* amorphous Ge–As–Se (14 at.% Ge, 46 at.% As and 40 at.% Se): ML-r2SCAN meta-GGA (remark: a learned potential made the glass) static relative permittivity 12
* Ge2InLi3Te7 (Pca21), (131) surface: ML-r²SCAN+rVV10 specific surface energy 0.4 J/m2
* Co3Na2S6Se2 (I4/mmm), (114) surface: ML-r2SCAN meta-GGA electron work function 4.8 eV
* GaGeN2V4 (P-6m2), neutral vacancy on the N sublattice (v_{N}), nitrogen chemical potential at its upper limit: ML-r2SCAN meta-GGA ΔEf 2.7 eV
* CrMn8Si2 (Pm-3): ML-r2SCAN meta-GGA shear elastic modulus 76 GPa
* MgBeAs8 (P-1), (100) surface: ML-r²SCAN+rVV10 ionisation energy 4.5 eV
* La2CdInSe5 (Cmc21): ML-r²SCAN+rVV10 estimated energy gap 0.0 eV
* MnSb2Sn (Pm): ML-r2SCAN meta-GGA E_form 0.0 eV per atom